Estimated by a model fitted to DFT

compound & theory & remark & work of separation [J/m²] \\
\hline
BaMoO$_{3}$(110)/RbBr(110) & surrogate r²SCAN+rVV10 & this method failed a lab check: work of separation & 0.66 \\
I4/mcm Co2B(101) on P63/mcm Zr5Si3(0001) & surrogate r²SCAN+rVV10 & - & 4.13 \\
Pm-3m YMg(111) on Pm-3m SrTiO3(110) & surrogate r²SCAN+rVV10 & this method failed a lab check: work of separation & 1.71 \\
TaP(103)/TiSi(110) & surrogate r²SCAN+rVV10 & - & 2.55 \\
Cu$_{3}$PSe$_{4}$(010)/SrS$_{2}$(100) & surrogate r²SCAN+rVV10 & - & 0.88 \\
NdGa$_{2}$(0001)/K$_{3}$P(0001) & surrogate r²SCAN+rVV10 & this method failed a lab check: work of separation & 0.67 \\
Pm-3m HoTl(100) on P4/mmm TiAl(101) & surrogate r²SCAN+rVV10 & - & 2.75 \\
Pm-3m LaPb3(110) on Im-3m Na(110) & surrogate r²SCAN+rVV10 & - & 0.96 \\
PmPo(100)/V(100) & surrogate r²SCAN+rVV10 & - & 2.11 \\
Nb$_{3}$Au(110)/Nb$_{3}$Te(100) & surrogate r²SCAN+rVV10 & - & 4.66 \\
Sr$_{3}$GeO(010)/NaRhO$_{2}$(10$\bar{1}$4) & surrogate r²SCAN+rVV10 & - & 1.11 \\
Pm-3m MgAu(111) on Fm-3m CaF2(111) & surrogate r²SCAN+rVV10 & this method failed a lab check: work of separation & 0.6 \\